# Neural-network predictions

Calculations on amorphous As30Sb20Ge9Te41 with ML-r2SCAN+rVV10 (remark: a learned potential made the glass) yield an energy of formation from the elements of 0.07 eV per atom. With ML-r2SCAN+rVV10, we obtain for amorphous In90Si10 oxide (remark: a learned potential made the glass) an energy of formation from the elements of -1.92 eV per atom. Calculations on amorphous Ge30Sb10Se33Te27 with ML-r2SCAN+rVV10 (remark: a learned potential made the glass) yield an energy of formation from the elements of -0.07 eV per atom. Calculations on non-crystalline GeH (atomic ratio Ge:H = 65:35, 1.643 g/cc) with ML-r2SCAN+rVV10 (remark: a learned potential made the glass) yield an energy of formation from the elements of 0.21 eV per atom. Calculations on non-crystalline In0.55Zn0.29Te0.16O1.44 with ML-r2SCAN+rVV10 (remark: a learned potential made the glass) yield an energy of formation from the elements of -1.68 eV per atom. Calculations on non-crystalline silicon aluminum barium oxynitride (Si0.59Al0.32Ba0.09O1.572N0.118) with ML-r2SCAN+rVV10 (remark: a learned potential made the glass) yield an energy of formation from the elements of -2.93 eV per atom. With ML-r2SCAN+rVV10, we obtain for non-crystalline Se0.66Te0.28As0.06 (remark: a learned potential made the glass) an energy of formation from the elements of 0.09 eV per atom. Calculations on amorphous Ta71Ti19Bi10 oxide with ML-r2SCAN+rVV10 (remark: a learned potential made the glass) yield an energy of formation from the elements of -2.96 eV per atom. Calculations on amorphous Hf45B32Lu23 oxide with ML-r2SCAN+rVV10 (remark: a learned potential made the glass) yield an energy of formation from the elements of -3.42 eV per atom. With ML-r2SCAN+rVV10, we obtain for non-crystalline W0.47Al0.45Mg0.08O2.17 (remark: a learned potential made the glass) an energy of formation from the elements of -2.62 eV per atom. Calculations on non-crystalline silicon hafnium boron oxynitride (Si0.53Hf0.36B0.11O1.563N0.254) with ML-r2SCAN+rVV10 (remark: a learned potential made the glass) yield an energy of formation from the elements of -2.86 eV per atom. Calculations on amorphous Si58Al16Zn15Mg11 oxide with ML-r2SCAN+rVV10 (remark: a learned potential made the glass) yield an energy of formation from the elements of -2.84 eV per atom. Calculations on non-crystalline In0.73Ga0.17Zr0.1O1.55 with ML-r2SCAN+rVV10 (remark: a learned potential made the glass) yield an energy of formation from the elements of -2.03 eV per atom. With ML-r2SCAN+rVV10, we obtain for non-crystalline La0.47Si0.23Zr0.18Nb0.12O1.82 (remark: a learned potential made the glass) an energy of formation from the elements of -3.49 eV per atom. With ML-r²SCAN, we obtain for non-crystalline Mo0.53N0.4Pt0.07 (remark: a learned potential made the glass) an energy of formation from the elements of -0.20 eV per atom. With ML-r2SCAN+rVV10, we obtain for non-crystalline Al0.51Ba0.34Hf0.15O1.41 (remark: a learned potential made the glass) an energy of formation from the elements of -3.34 eV per atom.